# Values estimated by a neural network for known or invented materials (not calculations)

ML-r²SCAN+rVV10 with HSE06 band edges gives cubic Na2Se (110) on a cubic perovskite RbCaF3 (110) substrate a valence band step from the substrate to the film of 4.19 eV.